Machine-learning estimates, not calculations

At the ML-r²SCAN+rVV10 level, a cubic ZnS(100)/orthorhombic InPO4(011) stack shows a work of separation of 1.4 J/m^2.
At the ML-r²SCAN+rVV10 level, a CuPd(110) coating on scheelite-structured SrMoO4(112) (remark: this method failed a lab check: a work of adhesion's change between two substrates) shows a work of separation of 0.8 J/m^2.
At the ML-r²SCAN+rVV10 level, P-6m2 TaN(10-11) on P21/c Pb2O3(10-1) (remark: this method failed a lab check: work of separation) shows a work of separation of 5.26 J/m^2.
At the ML-r²SCAN+rVV10 level, Pm-3n Nb3Pt(100) on Cmcm LaRh(010) shows a work of separation of 2.82 J/m^2.